Estimates for ideal, clean interfaces

Sr(111) on PtSi(210) (MnP structure); ML-predicted r2SCAN+rVV10 (remark: this method has passed no lab check, and failed one on pairs that react); interface separation energy: 2.27 J m⁻²
Ir(111) on a NbIr3(110) substrate; ML-predicted r2SCAN+rVV10; work of separation per unit area: 5 J m⁻²
LaCu2(10-11) on a Pm(0001) substrate; ML-predicted r2SCAN+rVV10; work of separation per unit area: 2.24 J m⁻²
NbAs(103) on an YF3(101) substrate; ML-predicted r2SCAN+rVV10 (remark: this method failed a lab check: work of separation); work of separation per unit area: 0.53 J m⁻²
Ca2SnO4(101) on a SiC2N4(110) substrate; ML-predicted r2SCAN+rVV10; work of separation per unit area: 0.52 J m⁻²
Cs(100) on an IrGe4(10-11) substrate; ML-predicted r2SCAN+rVV10; work of separation per unit area: 1.25 J m⁻²
Cmcm BaPd(010) on R-3m PdCoO2(01-12); ML-predicted r2SCAN+rVV10; work of separation per unit area: 1.51 J m⁻²
Ag(111) on GeO2(100) (rutile structure); ML-predicted r2SCAN+rVV10 (remark: this method failed a lab check: a work of adhesion's change between two substrates); interface separation energy: 0.63 J m⁻²
PdGa(110) on a SrTl(100) substrate; ML-predicted r2SCAN+rVV10; work of separation per unit area: 2.23 J m⁻²
TiRe(100) on a Mo5Si3(100) substrate; ML-predicted r2SCAN+rVV10; work of separation per unit area: 5.76 J m⁻²
Cu(100) on a CaMg2As2(0001) substrate; ML-predicted r2SCAN+rVV10 (remark: this method failed a lab check: work of separation); work of separation per unit area: 1.41 J m⁻²
VRh3(110) on a Mo(110) substrate; ML-predicted r2SCAN+rVV10; work of separation per unit area: 4.99 J m⁻²
CuAu(101) on MoO2(100) (tugarinovite structure); ML-predicted r2SCAN+rVV10 (remark: this method has passed no lab check, and failed one on pairs that react); interface separation energy: 1.28 J m⁻²
ScRh3(110) on a ScGe(111) substrate; ML-predicted r2SCAN+rVV10; work of separation per unit area: 3.83 J m⁻²
CaF2(111) on a PbI2(0001) substrate; ML-predicted r2SCAN+rVV10; work of separation per unit area: 0.19 J m⁻²
Hf2S(0001) on a BaZnF4(010) substrate; ML-predicted r2SCAN+rVV10 (remark: this method failed a lab check: work of separation); work of separation per unit area: 0.97 J m⁻²
CaCN2(11-20) on a cubic ZnS(110) substrate; ML-predicted r2SCAN+rVV10; work of separation per unit area: 0.79 J m⁻²
Hf5Te4(110) on a NaI(100) substrate; ML-predicted r2SCAN+rVV10 (remark: this method failed a lab check: work of separation); work of separation per unit area: 0.34 J m⁻²
hexagonal NbN(10-10) on a PbZrO3(001) substrate; ML-predicted r2SCAN+rVV10 (remark: this method failed a lab check: work of separation); work of separation per unit area: 1.85 J m⁻²
Ta2Si(101) on a hexagonal NbN(10-10) substrate; ML-predicted r2SCAN+rVV10; work of separation per unit area: 3.65 J m⁻²
P63/mmc NbSe2(0001) on P63mc InN(10-10); ML-predicted r2SCAN+rVV10 (remark: this method failed a lab check: work of separation); work of separation per unit area: 0.83 J m⁻²
Pm-3m TbHg(100) on Fd-3m MgAl2O4(100); ML-predicted r2SCAN+rVV10 (remark: this method failed a lab check: work of separation); work of separation per unit area: 2.83 J m⁻²
NbP(001) on a LaNi2(110) substrate; ML-predicted r2SCAN+rVV10; work of separation per unit area: 3.33 J m⁻²
Tl(0001)/VC(110) (rock salt type) interface; ML-predicted r2SCAN+rVV10 (remark: this method has passed no lab check, and failed one on pairs that react); interface separation energy: 1.83 J m⁻²
Ca(100) on a VFeSb(100) substrate; ML-predicted r2SCAN+rVV10 (remark: this method failed a lab check: work of separation); work of separation per unit area: 2.25 J m⁻²
Cmcm LaRh(010) on Fm-3m Cu(100); ML-predicted r2SCAN+rVV10; work of separation per unit area: 2.31 J m⁻²
MnBi(10-10) on a LaPd3(111) substrate; ML-predicted r2SCAN+rVV10; work of separation per unit area: 1.64 J m⁻²
Cu2ZnSiTe4(001) on a Zn2SnO4(001) [spinel (100)] substrate; ML-predicted r2SCAN+rVV10; work of separation per unit area: 0.98 J m⁻²
TaB(001) on a CuInS2(110) substrate; ML-predicted r2SCAN+rVV10 (remark: this method failed a lab check: work of separation); work of separation per unit area: 2.19 J m⁻²
I41/amd YPO4(110) on Pnnm OsSb2(010); ML-predicted r2SCAN+rVV10; work of separation per unit area: 0.33 J m⁻²
Pnma SrZnO2(100) on Fdd2 PtF4(110); ML-predicted r2SCAN+rVV10; work of separation per unit area: 1.57 J m⁻²
Cu3Al(100) on a Nb5N6(10-12) substrate; ML-predicted r2SCAN+rVV10; work of separation per unit area: 2.06 J m⁻²